Estimates for ideal, clean interfaces

surrogate r²SCAN+rVV10 predicts that a Cr(100)/Sr$_2$Si(001) junction (remark: this method failed a lab check: work of separation) has an interfacial work of separation of 1.44 J/m².

surrogate r²SCAN+rVV10 gives a Ta$_5$N$_6$(0001)/PdSb$_2$(111) junction an interfacial work of separation of 2.29 J/m².